Machine-learning estimates, not calculations

| Compound | Theory | Remark | Work of separation (WoS) [J/m²] |
|---|---|---|---|
| monoclinic yttrium tantalate (001)/trigonal CaMg$_2$As$_2$ (0001) interface | estimated r²SCAN+rVV10 | - | 1.25 |
| rhombohedral nickel bromide (0001)/6H silicon carbide (0001)A interface | estimated r²SCAN+rVV10 | - | 0.55 |
| cubic SrPd$_2$ (100)/cubic iron (110) interface | estimated r²SCAN+rVV10 | - | 2.64 |
| Fm-3m LaMg3(111) on R-3 In6WO12(0001) | estimated r²SCAN+rVV10 | this method failed a lab check: work of separation | 2.52 |
| P42/mnm CoF2(101) on I4122 CdAs2(110) | estimated r²SCAN+rVV10 | - | 0.69 |
| cubic scandium arsenide (100)/MgCu2-type ZrW$_2$ (110) interface | estimated r²SCAN+rVV10 | - | 2.7 |
| antifluorite diiridium phosphide (100)/cubic niobium carbide (100) interface | estimated r²SCAN+rVV10 | - | 3.99 |
| P63/mmc WSe2(0001) on F-43m BAs(111)A | estimated r²SCAN+rVV10 | - | 0.35 |